Estimated by a model fitted to DFT

[ML-estimated HSE06] 2H-MoS2 (P63/mmc), nearest-neighbour pair of the Mg_Mo substitutional defect and the H_i defect (remark: shallow levels aren't counted): thermodynamic charge transition level (-1/-2) from the valence band = 1 eV
[ML-predicted HSE06] wurtzite BeO, complex of boron replacing a beryllium atom and substitutional nickel on the beryllium sublattice: complex binding energy, B_Be(+1) + Ni_Be(0) → B_Be–Ni_Be(+1) = 0.07 eV
[ML-predicted HSE06] diamond cubic Si (Fd-3m), Ag at a Si site paired with Bi in place of one Si atom: association energy for Ag_Si(0) + Bi_Si(+1) → Ag_Si–Bi_Si(+1) = 0.38 eV
[estimated r2SCAN] YOF (R-3m), As in interstitial configuration in the -1 charge state, rhombohedral: migration barrier = 1.15 eV
[ML-HSE06] α-Al2O3, Zr_Al substitution beside iron at an aluminum site: fixed-charge binding energy for Fe_Al(-2) + Zr_Al(-1) → Fe_Al–Zr_Al(-3) = 0.63 eV
[surrogate HSE06] polar orthorhombic HfO2, Si on the Hf sublattice and a single Fe interstitial on neighbouring sites: binding energy when E_F lies at mid-gap = 1.11 eV
[estimated HSE06] cubic Sc2O3 (Ia-3), Cd_Sc-Te_O complex: charge-conserving binding energy for Cd_Sc(-1) + Te_O(0) → Cd_Sc–Te_O(-1) = 0.64 eV
[ML-HSE06] wurtzite ZnO, nearest-neighbor pair of interstitial O and a Ni atom at an interstitial site: Fermi-level-dependent binding energy at the conduction band's bottom = 0.47 eV
[estimated HSE06] monoclinic ZrO2 (P21/c), rhenium atom occupying a zirconium site next to an extra, interstitial cobalt atom: binding energy (positive if they attract) (Re_Zr(+3) + Co_i(+2) → Re_Zr–Co_i(+5)) = -1.05 eV
[ML-estimated HSE06 hybrid DFT] β-silicon nitride (P63/m), defect pair of vanadium in an interstitial position and a C dopant on a Si site (remark: shallow levels aren't counted): (2−/−) charge transition level below the CBM = 1.23 eV
[ML-predicted HSE06] cubic BN, O occupying one N site as a nearest neighbour of substitutional Ge on the B site: binding energy associated with Ge_B(+1) + O_N(0) → Ge_B–O_N(+1) = 1.38 eV
[ML-predicted HSE06] zinc-blende GaAs, nearest-neighbor pair of O at an As site and F substituting for As: binding energy, neutral complex from neutral partners = 0.98 eV